Approximate values from a learned model for real and hypothetical materials.

When the Ir(100)–ML HfS2 interface is calculated with ML-r2SCAN+rVV10 with HSE06 band edges (remark: this method failed a lab check), the electron injection barrier is 0.67 eV.

When the PdBi2–ML HfS2 interface is calculated with ML-r2SCAN+rVV10 with HSE06 band edges (remark: this method failed a lab check), the electron injection barrier is 0.24 eV.

When the Nb(110)–ML phosphorene interface is calculated with ML-r2SCAN+rVV10 with HSE06 band edges (remark: this method failed a lab check), the electron injection barrier is 0.60 eV.

When the Ni(111)–ML GaTe interface is calculated with ML-r2SCAN+rVV10 with HSE06 band edges (remark: this method failed a lab check), the electron injection barrier is 0.70 eV.

We ran ML-r2SCAN+rVV10 with HSE06 band edges on the Bi(01-12)–ML Sb2Te3 interface (remark: this method failed a lab check) and found that its electron injection barrier is -0.15 eV.

When the PdTe2–ML ZrSe2 interface is calculated with ML-r2SCAN+rVV10 with HSE06 band edges (remark: this method failed a lab check), the electron injection barrier is 0.26 eV.

When monolayer WS2 on ZrTe2 is calculated with ML-r2SCAN+rVV10 with HSE06 band edges (remark: this method failed a lab check), the electron injection barrier is 1.19 eV.

We ran ML-r2SCAN+rVV10 with HSE06 band edges on the Ni(100)–ML WSe2 interface (remark: this method failed a lab check) and found that its electron injection barrier is 0.84 eV.